Estimates, from a fitted model

# ML-estimated band gap [eV]; ML-estimated heat of formation [eV atom⁻¹]; ML-estimated average atomic volume [Å³/atom]
Ga2GeSr0.9Ba0.1Se6 = 2.3, -1.0, 26
LiBrO4 = 4.3, -0.41, 12.7
Ba2LiCo2N3 = 0.55, -0.56, 17.4
ordered Sr0.5Ca0.5O = 6.1, -3.2, 15.4
C10Br0.1H7.9 = 3.6, 0.07, 9.9
InSb0.45P0.55 = 0.58, -0.23, 29
K6MnRe3Te10 = 0.8, -0.61, 35
Hg0.1Zn0.9S = 2.9, -0.9, 20